melt-quenched amorphous Si<sub>25.8</sub>Y<sub>10.5</sub>O<sub>56</sub>N<sub>7.6</sub> / ML-HSE (remark: a learned potential made the glass) / estimated gap with tail states 5.0 eV
amorphous Zn64Ca36 oxide / ML-r²SCAN+rVV10 (remark: a learned potential made the glass) / formation energy -2.1 eV/atom